Surrogate-model predictions

At the surrogate HSE06 level, a pair made of copper at an interstitial site and a tantalum-on-hafnium substitution in monoclinic hafnium oxide (space group No. 14) shows a binding energy E_b ((Ta_{Hf}-Cuᵢ)²⁻ from Ta_{Hf}⁻ + Cuᵢ⁻, energy released on pairing) of 0.28 eV. According to ML-predicted HSE06, a vacancy of Ge next to interstitial Fe in zinc-blende SiGe (space group F-43m) (an ordered alloy) has a binding energy E_b (neutral pair from neutral constituents, energy released on pairing) of 1.81 eV. According to ML-estimated HSE06, B on La's site next to Sc on La's site in hexagonal La2O3 (space group P-3m1) has a binding energy E_b ((B_{La}-Sc_{La})³⁺ from B_{La}²⁺ + Sc_{La}⁺, energy released on pairing) of 0.42 eV. At the ML-estimated HSE06 level, a pair made of potassium at an interstitial site and a molybdenum-on-germanium substitution in alpha-quartz germanium dioxide (space group No. 152) shows a binding energy E_b (neutral pair from neutral constituents, energy released on pairing) of 0.71 eV. According to ML-predicted HSE06, F on P's site next to Zn on In's site in zinc-blende InP (space group F-43m) has a binding energy E_b (neutral pair from neutral constituents, energy released on pairing) of 1.68 eV. At the ML-predicted HSE06 level, a pair made of a manganese-on-aluminum substitution and a gallium-on-aluminum substitution in alpha-alumina shows a binding energy E_b (p-type limit, E_F = E_v, energy released on pairing) of -0.18 eV. According to ML-estimated HSE06, a pair made of a phosphorus-on-zinc substitution and a boron-on-zinc substitution in wurtzite zinc oxide has a binding energy E_b ((B_{Zn}-P_{Zn})²⁺ from B_{Zn}⁺ + P_{Zn}⁺, energy released on pairing) of 0.06 eV. According to ML-HSE06, a pair made of fluorine at an interstitial site and a phosphorus-on-selenium substitution in zinc blende ZnSe has a binding energy E_b ((P_{Se}-Fᵢ)²⁺ from P_{Se}⁺ + Fᵢ⁺, energy released on pairing) of 1.03 eV. According to ML-predicted HSE06, a pair made of nickel at an interstitial site and a niobium-on-aluminum substitution in wurtzite aluminum nitride has a binding energy E_b ((Nb_{Al}-Niᵢ)²⁺ from Nb_{Al}²⁺ + Niᵢ⁰, energy released on pairing) of 0.47 eV. According to surrogate HSE06, Ti on W's site next to Ti on W's site in 2H-WSe2 (space group P63/mmc) has a binding energy E_b (neutral pair from neutral constituents, energy released on pairing) of 0.11 eV. According to ML-predicted HSE06, a pair made of a silicon-on-oxygen substitution and an aluminum-on-hafnium substitution in ordered Hf₀.₅Zr₀.₅O₂ (space group No. 7) (ordered alloy structure) has a binding energy E_b ((Al_{Hf}-Si_{O})³⁻ from Al_{Hf}⁻ + Si_{O}²⁻, energy released on pairing) of 0.32 eV. At the surrogate HSE06 level, a bismuth-vacancy complex in carbon (space group No. 227) shows a binding energy E_b ((Bi_{C}-V_{C})⁺ from Bi_{C}⁺ + V_{C}⁰, energy released on pairing) of 8.95 eV. According to estimated HSE06, a pair made of vanadium at an interstitial site and a scandium-on-gallium substitution in IGZO (space group No. 10) (ordered alloy structure) has a binding energy E_b (neutral pair from neutral constituents, energy released on pairing) of 0.27 eV. At the ML-HSE06 level, a pair made of a sulfur-on-carbon substitution and an oxygen-on-carbon substitution in 3C-silicon carbide (space group No. 216) shows a binding energy E_b (neutral pair from neutral constituents, energy released on pairing) of 1 eV. According to surrogate HSE06, a pair made of a scandium-on-aluminum substitution and a nitrogen-on-arsenic substitution in zinc blende aluminum arsenide has a binding energy E_b (neutral pair from neutral constituents, energy released on pairing) of 0.52 eV. At the ML-estimated HSE06 level, Be on B's site next to Br on As's site in cubic BAs (space group F-43m) shows a binding energy E_b ((Be_{B}-Br_{As})⁰ from Be_{B}⁻ + Br_{As}⁺, energy released on pairing) of 1.1 eV.